K4SnTe2Se2 (space group No. 62) by ML-r2SCAN+rVV10 and r2SCAN → highest polar LO phonon frequency 237 cm^-1
Ca5V3O13 (space group No. 176) by ML-r2SCAN and HSE06 → highest polar LO phonon frequency 958 cm^-1
BiInS (space group Pnma) by ML-r2SCAN+rVV10 and r2SCAN → highest polar LO phonon frequency 274 cm^-1
Mg2ZnTe3 (space group Imm2) by ML-r2SCAN and r2SCAN+rVV10 → highest polar LO phonon frequency 293 cm^-1